Formula	Space group	System	Functional	Remark	Result
TiLiRbO$_{3}$(110)	C2/c	from the bulk band edges	ML-r²SCAN	-	IP 4.44 eV
amorphous Hf66La26Al8 oxide	-	-	ML-r²SCAN+rVV10	a learned potential made the glass	formation energy per atom -3.73 eV/atom
PaGaSr$_{2}$O$_{6}$	P2$_{1}$/c	-	ML-r²SCAN	-	modulus of rigidity 64 GPa
Al$_{2}$Se$_{3}$(33$\bar{1}$)	Cc	-	ML-r²SCAN	-	E$_{surf}$ 0.46 J/m2